Estimates, from a fitted model

Columns: ML-estimated high-frequency dielectric constant; ML-estimated thermal conductivity [W/(m K)]; ML-estimated mean atomic volume [Å³]; ML-estimated highest optical phonon frequency [cm^-1]; ML-estimated bandgap [eV]
aluminum monosulfide (AlS), 5.9 11.6 21 478 2.64
BiMn7SrS14, 9 1.39 20 379 1.11
MnAs2Se4, 11 2.29 25 278 1.12
Bi0.06Gd0.94F3, 2.5 2.51 12.9 496 7.56
CoMnEu2O6, 6.4 2.97 11.2 623 1.25
cubic Ni0.92Sc0.4Yb1.6O4 (Fd-3m), 4.3 3.33 11.8 683 3.36
Rb6Ta4Ag10TeSe21, 5.7 0.334 29 279 1.63
BiLa3O6, 4.6 1.59 17.4 571 3.20
Cu(MnS4)2, 8 1.96 19.7 476 1.59
K0.7Na0.3F, 1.9 4.11 17.0 253 10.50
Be2Al2TiO7, 3.5 5.7 8.9 940 4.39
AsCl5 (P63/mmc), 3.4 1.32 29 470 2.99
Na8PtP2O11, 2.6 1.54 12.3 1001 2.86
Sr2GeSe5, 5.9 0.85 28 281 1.92
ZrK2N2, 4.5 3.60 19.7 669 2.24
La11O20, 4.2 4.58 15.6 574 4.84